Surrogate-model predictions

compound  system  method  remark  result
monoclinic HfO2  substitutional Al on the Hf site immediately neighbouring a single Li atom replacing Hf  ML-estimated HSE06  shallow levels aren't counted  (-2/-4) level measured from the valence band maximum 2.26 eV
4H-SiC  complex of C in place of one Si atom and a Ni atom at an interstitial site  surrogate HSE06  -  energy lowering upon pairing, C_Si(0) + Ni_i(0) → C_Si–Ni_i(0) 1.02 eV
α-Al2O3  Ba on the Al site paired with Fe substituting for Al  estimated HSE06  -  neutral binding energy 0.92 eV